Please note that all values here are machine-learned estimates of the indicated method's results, not actual calculations or measurements. Some random noise has been added.

Density functional theory with ML-r2SCAN puts the work of separation after relaxation for a layer of Os (0001) on a substrate of RuSi (110) with S at 1/3 monolayer coverage sandwiched between them (remark: not checked against measurements) at 0.8 J/m2.
Note on Sn (100) bonded to Pd₂Si (112̄1) with 11.3 atoms of N per square nanometre in between (remark: not checked against measurements): work of separation with ML-r2SCAN is 0.47 J/m2.
The capture energy (drop in energy on adding one neutral interstitial to the neutral cluster) that ML-HSE06 assigns to Co at an interstitial site attached to a monovacancy with two Sn substituted in its first shell in α-germanium is 2.96 eV.
Within the ML-HSE06 approximation, the binding energy Eb for neutral pair from neutral constituents (energy released on pairing) for Au at the Ge position neighboring Nb at the Si position (AuGe–NbSi) in zinc-blende Si₀.₅Ge₀.₅ (ordered mixed crystal) takes the value 1.4 eV.
In ML-r2SCAN, the dopant segregation energy associated with the Li_i defect at an interface site in the a-La₀.₆Al₀.₄O₁.₅/Ge (100) stack (remark: an idealized interface; a learned potential made the glass) is about -2.5 eV.
Turning to the scandium–arsenic complex (Scᵢ–As_O) in tetragonal ZrSiO₄ (I4₁/amd), the ML-HSE06 pair binding energy (energy released on pairing) for neutral defects amounts to 4.3 eV.
